{"formula": "LaPuN3", "sg": "P-1", "case": "(01-1) surface", "xc": "ML-r2SCAN", "surface energy γ [J/m²]": 0.9}
{"formula": "Cr2FePt18Sb3(10-10) surface", "sg": "P6_3mc, No. 186", "xc": "ML-RPBE", "N adsorption energy (RPBE) [eV]": 0.4}